Mo3Nb4Sc (Pmmm, No. 47) by ML-DFT (PBEsol) => electron-phonon resistivity at 300 K 22.1 μΩ cm
TiSrN2 (P4/nmm, No. 129), S-on-N substitution (S_{N}), in the growth regime where the defect forms most readily by ML-r²SCAN with HSE06 band edges (remark: further charges may be stable) => energy of defect formation with the Fermi level at the gap centre 1.15 eV
Rh2S3 (Pbcn), N on S's site by ML-DD-RSH-CAM (remark: further charges may be stable) => trap level E_t − E_v (0/1-) 0.22 eV
WO3 (−101) (monoclinic tungsten trioxide structure)/Be (0001) interface by ML-r²SCAN+rVV10 with HSE06 band edges => n-type SBH -0.02 eV
ordered GaAs0.5P0.5 (P-4m2, No. 115), As-on-Ga antisite defect (As_{Ga}) by ML-HSE06 hybrid DFT (remark: further charges may be stable) => trap level E_t − E_v (1+/0) 0.93 eV
ML BiOI contacted by Ir (100) by ML-r²SCAN+rVV10 => rigid work of separation 0.97 J m-2
Ba9Ir (Amm2) by ML-r2SCAN meta-GGA => estimated electronic band gap 0.00 eV
CuTaWO7 (P21), at 300 K by ML-r²SCAN+rVV10 => k_L (no isotope scattering) 4.5 W/m-K
R-3m B6O(0001) on I-42d CuGaSe2(101) by ML-r²SCAN+rVV10 (remark: this method failed a lab check) => work of separation (WoS) 1.90 J m-2
In0.0625Al0.1875Ga0.75As/SiGe (Ge fraction 0.59375) on a (110) Ge substrate by ML-HSE06 with spin–orbit coupling (remark: this method failed a lab check) => barrier height for electrons going from In0.0625Al0.1875Ga0.75As to Si0.40625Ge0.59375 -0.17 eV
Sr2Sn (Pnma), In on Sn's site by ML-HSE06 hybrid DFT (remark: further charges may be stable) => trap level E_t − E_v (0/1-) 0.30 eV
ML ZrS3 contacted by Cu3Au (111) by ML-r²SCAN+rVV10 => rigid work of separation 1.08 J m-2
Y2Si2O7 (111) (thortveitite structure)/V (110) interface by ML-r²SCAN+rVV10 with HSE06 band edges => n-type SBH 1.81 eV
Ta8RbC4Se8 (P3m1, No. 156) by ML-r2SCAN meta-GGA => plasma energy 2.83 eV
a-Ge30.3Ti3O66.7 by ML-r2SCAN meta-GGA (remark: a learned potential made the glass) => formation energy per atom -2.17 eV atom⁻¹
Mg2TeSe (P3m1), Cr on Mg's site, in the growth that favours it most by ML-r²SCAN+rVV10 with HSE06 band edges (remark: further charges may be stable) => energy of defect formation with the Fermi level at the gap centre 0.98 eV